Properties predicted by machine learning for materials that may not exist (not calculations).

* KH2PO2 (Pnma), (111) surface, from the bulk band edges: ML-DFT-HSE06 ionization potential 6.94 eV
* monoclinic Ca1 Ge16 O32 (P2/m), (10-1) surface, from the bulk band edges: ML-DFT-r2SCAN ionization potential 5.82 eV
* orthorhombic As2 Cu1 S5 Te1 V1 (Pca21), (010) surface, from the bulk band edges: ML-DFT-HSE06 ionization potential 5.74 eV
* tetragonal strontium orthotitanate (I4/mmm), (1112) surface, from the bulk band edges: ML-r2SCAN+U ionization potential 5.15 eV
* monoclinic Al1 Ba2 Mn1 N3 (C2/c), (100) surface, from the bulk band edges: ML-DFT-HSE06 ionization potential 2.05 eV
* trigonal Al1 Cu1 F6 Ni1 (P-31c), (0001) surface, from the bulk band edges: ML-DFT-HSE06 ionization potential 6.00 eV
* MgBe2ZnSe4 (I-42m), (001) surface, from the bulk band edges: ML-DFT-HSE06 ionization potential 6.29 eV
* CoC8O4Zn4·4H2O (P-1), (101) surface, from the bulk band edges: ML-DFT-HSE06 ionization potential 6.99 eV
* tetragonal Ba1 H4 Zn1 (I41/amd), (001) surface, from the bulk band edges: ML-DFT-HSE06 ionization potential 5.46 eV
* trigonal S2 Se1 Sr3 (P-3m1), (10-11) surface, from the bulk band edges: ML-r2SCAN+rVV10 ionization potential 4.75 eV
* LiSrAuO3 (P21/c), (10-1) surface, from the bulk band edges: ML-DFT-r2SCAN ionization potential 4.65 eV
* monoclinic Bi1 Sc3 Te6 (Pm), (013) surface, from the bulk band edges: ML-DFT-HSE06 ionization potential 5.23 eV
* rhombohedral Hf1 Li3 N3 Sr1 (R-3), (2-1-13) surface, from the bulk band edges: ML-DFT-r2SCAN ionization potential 3.04 eV
* triclinic C7H7Cl2NO2S (P-1), (010) surface, from the bulk band edges: ML-DFT-HSE06 ionization potential 6.45 eV
* Al2Ga3Ag5S5O5 (P312), (2-1-12) surface, from the bulk band edges: ML-r2SCAN+rVV10 ionization potential 5.94 eV
* orthorhombic Mg6 Si1 Sn2 (Immm), (001) surface, from the bulk band edges: ML-DFT-HSE06 ionization potential 3.89 eV